Surrogate-model predictions

surrogate r²SCAN+rVV10 gives hexagonal Tc(0001)/hexagonal NbAu2(10-10) an ideal work of separation of 5.24 J m⁻².

surrogate r²SCAN+rVV10 gives hexagonal LaCu2(10-11)/CuAu-type NbIr(100) an ideal work of separation of 3.83 J m⁻².

surrogate r²SCAN+rVV10 predicts that tetragonal Zr3Te(110)/orthorhombic CaAg(001) has an ideal work of separation of 2.14 J m⁻².

surrogate r²SCAN+rVV10 gives body-centered cubic Nb(110)/orthorhombic Sr2Ta2O7(010) (remark: this method failed a lab check: work of separation) an ideal work of separation of 1.49 J m⁻².

surrogate r²SCAN+rVV10 predicts that Im-3m Na(110) on P4/mbm Nb3Si2(100) has an ideal work of separation of 1.26 J m⁻².

surrogate r²SCAN+rVV10 predicts that rhombohedral Sr3P2O8(0001)/cubic LiBr(100) has an ideal work of separation of 0.33 J m⁻².

surrogate r²SCAN+rVV10 gives the Cu(001)–HfN(001) interface (remark: this method has passed no lab check, and failed one on pairs that react) an ideal work of separation of 2.74 J m⁻².

surrogate r²SCAN+rVV10 predicts that hexagonal Be(0001)/α-V3S(101) has an ideal work of separation of 3.17 J m⁻².

surrogate r²SCAN+rVV10 gives tetragonal FePt(101)/cubic BP(100) (remark: this method failed a lab check: work of separation) an ideal work of separation of 3.2 J m⁻².

surrogate r²SCAN+rVV10 predicts that Pna21 MgSiN2(100) on C2/m HgCdO2(100) has an ideal work of separation of 1.61 J m⁻².

surrogate r²SCAN+rVV10 predicts that hexagonal C(0001)/orthorhombic Sr2Si(100) (remark: this method failed a lab check: work of separation) has an ideal work of separation of 0.62 J m⁻².

surrogate r²SCAN+rVV10 predicts that rhombohedral RbHoO2(0001)/cubic K2PtCl6(111) has an ideal work of separation of 0.5 J m⁻².